Machine-learning estimates, not calculations

## CrI3(0001) covered by Pd3P2S8(0001)
ML-estimated r²SCAN+rVV10 results
ideal work of separation (W_sep): 0.2 J/m^2

## P63/mmc PtSb(10-10) on P21/m NbSe3(001)
ML-estimated r²SCAN+rVV10 results
ideal work of separation (W_sep): 0.5 J/m^2

## Xe(100) covered by InP(110)
ML-estimated r²SCAN+rVV10 results
ideal work of separation (W_sep): 0.1 J/m^2

## P-31m Li2ZrF6(10-10) on Cmc21 Si2N2O(010)
ML-estimated r²SCAN+rVV10 results
ideal work of separation (W_sep): 1.4 J/m^2

## KNdTe2(10-11) covered by WSi2(101)
ML-estimated r²SCAN+rVV10 results
remark: this method failed a lab check: work of separation
ideal work of separation (W_sep): 0.8 J/m^2

## Ge2As2Te5(0001) covered by Mg(0001)
ML-estimated r²SCAN+rVV10 results
remark: this method failed a lab check: work of separation
ideal work of separation (W_sep): 0.8 J/m^2

## C2/m In2Ge2O7(110) on Fm-3m RbF(100)
ML-estimated r²SCAN+rVV10 results
ideal work of separation (W_sep): 0.6 J/m^2

## BaF2(111) covered by CaWO4(001)
ML-estimated r²SCAN+rVV10 results
ideal work of separation (W_sep): 0.6 J/m^2

## ZrRu(111) covered by LaNi2(111)
ML-estimated r²SCAN+rVV10 results
ideal work of separation (W_sep): 3.2 J/m^2

## P213 FeSi(110) on Fm-3m Li2Te(110)
ML-estimated r²SCAN+rVV10 results
ideal work of separation (W_sep): 1.2 J/m^2

## Pt(100) covered by TaB2(10-11)
ML-estimated r²SCAN+rVV10 results
ideal work of separation (W_sep): 4.7 J/m^2

## Im-3m Nb(110) on I4/m Nb5Te4(110)
ML-estimated r²SCAN+rVV10 results
ideal work of separation (W_sep): 2.2 J/m^2